Q: What does ML-r2SCAN+rVV10 give for C9H7AgBiF4N7 in P21/m?
A: The average electron effective mass is 3.6 mₑ.

Task: estimate the ML-r2SCAN+rVV10 result for In5Si2AgTe4S9 in P-1.
Answer: average electron effective mass 0.79 mₑ

Task: estimate the ML-DFT (r2SCAN) result for Sr2AlSiBO7 in P21.
Answer: average electron effective mass 0.49 mₑ

Q: What does ML-r2SCAN+U give for sodium yttrium nickel oxide (Na8Y3NiO12) in Pnma?
A: The average electron effective mass is 8.9 mₑ.

Q: What does ML-DFT (r2SCAN) give for magnesium hafnium oxide (Mg3HfO5) in Pmn21?
A: The average electron effective mass is 0.56 mₑ.

Task: estimate the ML-DFT (r2SCAN) result for UPdRhBr3F6 in P-1.
Answer: average electron effective mass 10.2 mₑ

Q: What does ML-r2SCAN+rVV10 give for ordered SrBr1.5Cl0.5 in C2/m?
A: The average electron effective mass is 0.50 mₑ.

Task: estimate the ML-DFT (r2SCAN) result for cesium zinc oxide (Cs6Zn2O5) in P42/nmc.
Answer: average electron effective mass 0.45 mₑ

Task: estimate the ML-r2SCAN+rVV10 result for TlSbS3 in P6322.
Answer: average electron effective mass 0.63 mₑ

Task: estimate the ML-r2SCAN+rVV10 result for SrLi2SiTe2Se2 in I-42m.
Answer: average electron effective mass 0.38 mₑ

Q: What does ML-r2SCAN+rVV10 give for Na3ZnGa5I10 in P-1?
A: The average electron effective mass is 0.54 mₑ.

Task: estimate the ML-DFT (r2SCAN) result for Ga32O47Te in C2.
Answer: average electron effective mass 0.28 mₑ

Q: What does ML-DFT (r2SCAN) give for potassium iridium sulfide (KIrS2) in R-3m?
A: The average electron effective mass is 0.47 mₑ.

Q: What does ML-r2SCAN+U give for Mg(CO3)2 in P21/c?
A: The average electron effective mass is 3.7 mₑ.

Task: estimate the ML-r2SCAN+rVV10 result for Mg3Se2S in Cmc21.
Answer: average electron effective mass 0.241 mₑ

Task: estimate the ML-DFT (r2SCAN) result for BiMg2O2(VO4) in Cmcm.
Answer: average electron effective mass 2.67 mₑ

Task: estimate the ML-r2SCAN+rVV10 result for C16H13BrOS in Cc.
Answer: average electron effective mass 5.8 mₑ

Task: estimate the ML-r2SCAN+rVV10 result for cesium rubidium platinum hydride (CsRbPtH2) in R3m.
Answer: average electron effective mass 0.74 mₑ

Q: What does ML-r2SCAN+U give for strontium chromium cobalt fluoride (Sr8Cr2CoF18) in C2/m?
A: The average electron effective mass is 12.8 mₑ.

Q: What does ML-r2SCAN+U give for hafnium zirconium iron fluoride (HfZr2Fe3F18) in P4/mmm?
A: The average electron effective mass is 7.6 mₑ.

Task: estimate the ML-r2SCAN+rVV10 result for KNaMg2H2F4 in Immm.
Answer: average electron effective mass 0.80 mₑ

Q: What does ML-r2SCAN+rVV10 give for Y2(Sn3H2S6)3·6H2O in R32?
A: The average electron effective mass is 1.00 mₑ.

Task: estimate the ML-r2SCAN+rVV10 result for C16H13CuIN2P in P-1.
Answer: average electron effective mass 6.1 mₑ

Task: estimate the ML-r2SCAN+rVV10 result for C24H32N2O4 in P-1.
Answer: average electron effective mass 6.8 mₑ